## InAlN2 (No. 26), Pt_In center
ML-r2SCAN with HSE06 band edges results
remark: further charges may be stable
ε(0/+) − Ev: 1.07 eV

## SrZr(PO4)2 (P-1), La on Sr's site
ML-r2SCAN with HSE06 band edges results
remark: further charges may be stable
ε(0/+) − Ev: 4.96 eV